Estimates, from a fitted model

ML-estimated mean atomic volume of K2UTe6Pd3 is 31.1 Å³ at RT.